Predictions of a model fitted to DFT for known or invented materials (not calculations):

amorphous Sb25As13Se36S26 | ML-r2SCAN with HSE06's shift (remark: a learned potential made the glass; this method failed a lab check) | predicted band gap energy by the Tauc method: 1.53 eV
Ca(001)/Ta2Si(112) interface | ML-r2SCAN+rVV10 (remark: this method failed a lab check) | work of separation: 2.03 J/m2
PuTl7 [Fm-3m], (211) surface | ML-r2SCAN meta-GGA | electron work function: 3.54 eV
Be2Cs7P4S [No. 71] | ML-r2SCAN+rVV10 | me*: 2.20 m_0
MgRh4Zn7 [No. 2] | ML-r2SCAN meta-GGA | free-carrier plasma frequency: 3.76 eV
baghdadite (Ca3O9Si2Zr), Li_Ca | ML-r2SCAN with HSE06 band edges (remark: further charges may be stable) | acceptor level (0/−1) above Ev: 1.46 eV
a-SiO2 with a Ba3Zr metal gate | ML-r2SCAN meta-GGA (remark: a learned potential made the glass) | work of separation with slabs frozen at the interface geometry: 2.95 J/m2
PTe3Zr5 [No. 20] | ML-r2SCAN meta-GGA | free-carrier plasma frequency: 2.27 eV
Sr3IrO5 [P-3] | ML-r2SCAN meta-GGA | predicted electronic band gap: 0.11 eV
amorphous Hf83Te17 oxide | ML-r2SCAN meta-GGA (remark: a learned potential made the glass) | static dielectric constant: 18.5
orthorhombic Sr2In2O5(100)/monoclinic Nb2O5(001) interface | ML-r2SCAN+rVV10 (remark: this method failed a lab check) | work of separation: 1.85 J/m2
SrAl(BO3)F2 [P-62c], O vacancy, in the growth that favours it most | ML-r2SCAN with HSE06 band edges (remark: further charges may be stable) | defect formation energy E^f for a mid-gap Fermi level: 1.74 eV
trigonal SiTe2(0001)/monoclinic SnNb2O6(100) interface | ML-r2SCAN+rVV10 (remark: this method failed a lab check) | work of separation: 0.24 J/m2
Po2RbY [No. 194] | ML-r2SCAN+rVV10 | isotopically pure average lattice thermal conductivity at room temperature (r2SCAN, BTE): 2.07 W/(m K)
In2LiSbSeTe [No. 14] | ML-r2SCAN+rVV10 | shear elastic modulus: 14.5 GPa
cubic Na2S(110)/cubic Th3P4(100) heterostructure | ML-r2SCAN+rVV10 with HSE06 band edges | ΔEv (Na2S relative to Th3P4): -2.08 eV